To the reader: each result here is what a machine-learned model estimates the named functional would give, not a calculation or measurement. Some random noise has been added.

ML-DFT-HSE06 predicts the interstitial trapping energy (energy before capture minus energy after, neutral charge states throughout) for the complex formed when one Al atom in an interstitial position joins a single N2V defect in diamond cubic Si (Fd-3m, cubic) to be 4.1 eV.
If ML-DFT-r2SCAN is used for the Pb(111)/Zr-terminated Zr2SnC(0001) stack with 7.3e14 atoms/cm² of Ti between the layers (remark: not checked against measurements), the resulting relaxed interfacial work of separation is about 2.69 J/m^2.
We consider a defect pair of a substitutional Sb atom and the Ru interstitial in Ge, for which the ML-DFT-HSE06 pair binding energy (neutral pair from neutral constituents, > 0 is attractive) is 0.7 eV.
The ML-DFT-r2SCAN data give the interfacial dopant segregation energy for B at a site normally held by Si at the junction of NiGe and SiGe(110) (remark: an idealized interface) as -0.7 eV.
We consider the (Cu(Si) + V(O)) complex in quartz (silicon(IV) oxide) (P3221), for which the ML-DFT-HSE06 E_bind (> 0 is attractive) for neutral defects is 4.83 eV.
The ML-DFT-r2SCAN number for the dopant segregation energy of substitutional P on the Si site sitting between the ScPd3 (relaxed from COD 1523568) film and the Si(001) surface (remark: an idealized interface) is about -0.2 eV.
Property: binding energy (positive if they attract) (between neutral defects); system: the nickel–manganese complex (Ni_Zn–Mn_i) in ZnO; ML-DFT-HSE06 value: 2.67 eV.
Using ML-DFT-r2SCAN, we find that the minimum segregation energy (interface minus semiconductor interior, at the most favourable site) for one As atom in place of a host Si atom placed at the Sc2Pt-on-Si(001) interface (remark: an idealized interface) is -0.73 eV.
Entry for an interface holding H at a dose of 9.4e14 cm^-2 between K(110) and LaB6(111) (remark: not checked against measurements): ML-DFT-r2SCAN separation energy per unit area (after relaxation, impurity kept on the side that minimizes the energy) = 0.7 J/m^2.
